{"formula": "a-Te0.47Se0.32As0.21", "xc": "an ML model of a learned potential", "density [g/cm³]": 5.07}
{"formula": "W7Te2S12", "sg": "Cm, No. 8", "xc": "ML-r²SCAN and PBEsol+U", "optical permittivity ε_opt": 12.1}